FeBr₂F [Pnma, #62] by ML-r²SCAN+U+rVV10 -> electron effective mass m* 10.0 m_e
C14H14CuLa2O6 [P-1] by ML-r²SCAN+rVV10 -> electron effective mass m* 26.4 m_e
K₃Mg₅Nb₃Se₆S₅ [R3̄, #148] by ML-r2SCAN meta-GGA -> electron effective mass m* 1.74 m_e
LiBeF₃ [C2/c, #15] by ML-r2SCAN meta-GGA -> electron effective mass m* 0.70 m_e
Ag2Hg3S4 [Ibam] by ML-r²SCAN+rVV10 -> electron effective mass m* 0.197 m_e
Cd₂GeAs₄ [Pnma, #62] by ML-r²SCAN+rVV10 -> electron effective mass m* 0.208 m_e
MnCr2TiO6 [P21/c] by ML-r²SCAN+U -> electron effective mass m* 4.0 m_e
Sr₈Ca₄Sb₃H₁₀F₅ [R3̄, #148] by ML-r2SCAN meta-GGA -> electron effective mass m* 1.31 m_e
CuPdTeO₆ [P3̄1c, #163] by ML-r2SCAN meta-GGA -> electron effective mass m* 3.9 m_e
BeB₂ON₂ [P3m1, #156] by ML-r2SCAN meta-GGA -> electron effective mass m* 0.53 m_e
C₄H₈N₃O₃As [P2₁, #4] by ML-r²SCAN+rVV10 -> electron effective mass m* 4.2 m_e
Pb₄Zr₃TiO₁₂ [C2/m, #12] by ML-r²SCAN+rVV10 -> electron effective mass m* 0.94 m_e
Ba₁₆Re₆O₃₇ [C2/m, #12] by ML-r2SCAN meta-GGA -> electron effective mass m* 1.86 m_e
GeCd₂Br₆ [P3̄1m, #162] by ML-r²SCAN+rVV10 -> electron effective mass m* 0.45 m_e
K3Ce3ZrSe2S10 [P-1] by ML-r²SCAN+rVV10 -> electron effective mass m* 31 m_e
Sr7CaRu2O12 [R32] by ML-r2SCAN meta-GGA -> electron effective mass m* 6.9 m_e
CsSrVO₄ [Pnma, #62] by ML-r2SCAN meta-GGA -> electron effective mass m* 5.1 m_e
KCo5S8 [C2/m] by ML-r2SCAN meta-GGA -> electron effective mass m* 2.06 m_e
Ge₂MoO₇ [P1, #1] by ML-r2SCAN meta-GGA -> electron effective mass m* 2.8 m_e
Au₂SeH₂ [P1̄, #2] by ML-r²SCAN+rVV10 -> electron effective mass m* 0.32 m_e
EuCa₂Sb₂ [P3̄m1, #164] by ML-r²SCAN+rVV10 -> electron effective mass m* 0.59 m_e
TlBa3N3 [P63/m] by ML-r2SCAN meta-GGA -> electron effective mass m* 0.35 m_e
Tl₂SbCl₅ [C2, #5] by ML-r²SCAN+rVV10 -> electron effective mass m* 0.67 m_e
Sc3Zn3In4AuSe14 [P-1] by ML-r²SCAN+rVV10 -> electron effective mass m* 0.41 m_e